These calculated values have been blurred a little, so none is exact

- baddeleyite-type HfO$_2$, Zr-S pair (Zr$_{\mathrm{Hf}}$–S$_{\mathrm{O}}$): approximate DFT-HSE06 binding energy (positive if they attract) (S_O(-1) + Zr_Hf(0) → S_O–Zr_Hf(-1)) 0.34 eV
- monoclinic ZrO$_2$, H-Ca pair (H$_{\mathrm{i}}$–Ca$_{\mathrm{Zr}}$): approximate DFT-HSE06 (remark: the host may rearrange around Ca_Zr(0)) binding energy (positive if they attract) (between neutral defects) 3.97 eV
- alpha-Al$_2$O$_3$, H-Zn pair (H$_{\mathrm{i}}$–Zn$_{\mathrm{Al}}$): approximate DFT-HSE06 binding energy (positive if they attract) (Zn_Al(0) + H_i(+1) → Zn_Al–H_i(+1)) 0.61 eV
- GaN, Li-Be pair (Li$_{\mathrm{i}}$–Be$_{\mathrm{Ga}}$): approximate DFT-HSE06 binding energy (positive if they attract) (Be_Ga(-1) + Li_i(+1) → Be_Ga–Li_i(0)) 0.7 eV
- AlN, H-Ca pair (H$_{\mathrm{i}}$–Ca$_{\mathrm{Al}}$): approximate DFT-HSE06 binding energy (positive if they attract) (Ca_Al(0) + H_i(+1) → Ca_Al–H_i(+1)) 0.72 eV
- diamond cubic Si in Fd-3m, Sn on Si's site next to Te on Si's site: approximate DFT-HSE06 binding energy (positive if they attract) (Fermi level at the conduction band's bottom) -0.25 eV
- HfZrO4 in Pc, Al on Hf's site next to W on Hf's site, an ordered alloy: approximate DFT-HSE06 (remark: some electrons of Al_Hf–W_Hf(-5) may be the host's own; Al_Hf–W_Hf(-5) may not be converged; some electrons of W_Hf(-4) may be the host's own) binding energy (positive if they attract) (Al_Hf(-1) + W_Hf(-4) → Al_Hf–W_Hf(-5)) -0.07 eV
- cubic diamond (C), Si-P pair (Si$_{\mathrm{C}}$–P$_{\mathrm{C}}$): approximate DFT-HSE06 (remark: the host may rearrange around P_C–Si_C(-3)) binding energy (positive if they attract) (Fermi level at the conduction band's bottom) -1.1 eV